Properties predicted by machine learning for possibly hypothetical materials (not simulated directly):

When cerium replacing bismuth in rooseveltite (bismuth arsenate) is calculated with ML-r2SCAN with HSE06 band edges (remark: further charges may be stable), the transition level above valence band (+1/0) is 2.38 eV. When the cerium chromium palladium sulfide CeCrPd6S8 (Cmmm, no. 65) is calculated with ML-r²SCAN, the formation energy is -0.80 eV per atom. We ran ML-RPBE on the (0001) surface of NiBi7 (P-6m2) and found that its adsorption energy of N by RPBE is 1.57 eV. When the tantalum molybdenum oxide TaMoO (P63/mmc, no. 194) is calculated with ML-r²SCAN, the bulk modulus is 271 GPa.